tetragonal Mg₂Au₄Al₃Sn (space group P4̄m2) by ML-DFT-r2SCAN -> reflectance (450 nm) 67.3 %
hexagonal Hf₂Sc₉Al₉Fe₆Cu₃Si₆ (space group P6̄2m) by ML-DFT-r2SCAN -> reflectance (450 nm) 50.2 %